Calculated results with some random noise added

approximate HSE06 gives the first-neighbour pair formed by W substituting for Hf and La occupying one Hf site in baddeleyite-type HfO2 a transition level below conduction band (+1/0) of 2.29 eV.
approximate HSE06 predicts that the Ge_Al-Sc_Al complex in wurtzite AlN has a E_C − ε(+1/-1) of 0.22 eV.